SrSc2Se4 [Pnma]; ML-r2SCAN, averaged at 300 K, over all directions; mean hole effective mass mh*: 0.6 m_e
LaMnInSe3 [Cmcm]; ML-r2SCAN+rVV10; hole effective mass: 1.1 m_e
LaAgMo2O8 [I-4]; ML-r2SCAN; hole effective mass: 6 m_e
BaPbZn2F8 [I-4]; ML-r2SCAN; hole effective mass: 5 m_e
RbCdRuCl6 [C2]; ML-r2SCAN+rVV10; hole effective mass: 11 m_e
Fe2TcMoF12 [P2/m]; ML-r2SCAN+U; hole effective mass: 15 m_e
K3La2AcSe6 [C2/m]; ML-r2SCAN+rVV10; hole effective mass: 1.5 m_e
Be3AlAs3 [Pnma]; ML-r2SCAN+rVV10; hole effective mass: 0.4 m_e
NaLaBe2H8 [P-3]; ML-r2SCAN; hole effective mass: 1.7 m_e
Sr4FeNbO8 [P21/c]; ML-r2SCAN+U; hole effective mass: 11 m_e
Ba2NbVS6 [C2/m]; ML-r2SCAN; hole effective mass: 2.0 m_e
SrZn2(AsO4)2 [P21]; ML-r2SCAN; hole effective mass: 12 m_e